Machine-learning estimates, not calculations

TiSi2(111) (Fddd) with an orthorhombic SrNbO3(100) overlayer; ML-r2SCAN+rVV10; W_sep: 2.02 J m-2
rhombohedral RbSmSe2(10-11) with a trigonal La2O2Se(01-11) overlayer; ML-r2SCAN+rVV10; W_sep: 0.67 J m-2
rhombohedral MgCN2(11-20) with a trigonal SiTe2(0001) overlayer; ML-r2SCAN+rVV10 (remark: this method failed a lab check: work of separation); W_sep: 0.27 J m-2
monoclinic Sc2Si2O7(110) with a fcc Pt(110) overlayer; ML-r2SCAN+rVV10 (remark: this method failed a lab check: work of separation); W_sep: 1.13 J m-2